Estimates, from a fitted model

# ML-estimated forbidden gap [electron volts]; ML-estimated average volume per atom [Å³]; ML-estimated coefficient of thermal conductivity [W/(cm K)]; ML-estimated melting point [kelvins]
ZnFeS3O8, 3.23 13.06 0.0205 828
Sb2O2.94S0.06, 3.20 16.80 0.0181 906
B0.9In0.1As, 1.68 14.87 1.32 1678
Cu1.8Ag0.2ZnSnSe4 (space group I-4), 0.98 23.2 0.0250 1108
Sr1.94Ba0.06ScFeO5, 2.26 13.77 0.0438 1951
CuAl0.36Mn0.64Te2, 1.07 26.6 0.0191 1057
In0.8Al0.1Sb0.9P0.2, 0.48 31.6 0.0187 839
Hg0.4Zn0.6Se, 1.00 24.8 0.0108 1313
K3RuPAu3Te4, 0.99 28.4 0.0069 972
KHoZnS3, 3.31 24.2 0.0179 1487
Ga2O2.98S0.02, 4.89 10.46 0.114 1980
Cs0.2K0.8Cl, 8.14 33.1 0.0239 978
K0.68Ag0.3In0.92Ga0.08Te2, 1.28 34.7 0.00495 906
Cs2Zn3O0.24S3.76, 3.78 25.4 0.0088 1326
Rb2PtSe2, 1.62 29.1 0.0130 1085
Cu2.56Mn0.44P2O8, 2.21 11.09 0.0312 1182
ordered Mg0.5Hg0.5Se, 1.46 27.0 0.0110 1219
MgIr2O6, 0.56 10.62 0.208 1605
Zn0.7Cd2.3P2 (space group P42/nmc), 0.83 21.9 0.0247 1118
ZnAl4Sb4Se, 1.64 27.7 0.082 1327
Cu0.3Pd0.7AlBr4, 2.75 29.7 0.0090 566
BaAlSi0.9Ge0.1H, 0.65 21.2 0.0345 1126
Na0.4K0.6Ag2PS4 (space group I-42m), 2.91 22.1 0.00457 971
Al1.02In1.96Ga1.02As0.06P3.94, 2.19 22.7 0.085 1391